Machine-learning estimates, not calculations

With ML-r2SCAN+rVV10, we obtain for Fm-3m Ag(100) on Pm-3m PrCd(111) a work of separation of 1.94 J/m².